# Machine-learning estimates for known or invented materials

ML-r²SCAN run on Y2Rh6BC (space group Fm-3m, cubic) finished: shear modulus = 84 GPa